A fitted model's guesses for known or invented materials (not first-principles results).

[ML-DFT-r2SCAN] S9Sr3Ta24W2 [P1, #1]: plasma frequency = 1.88 eV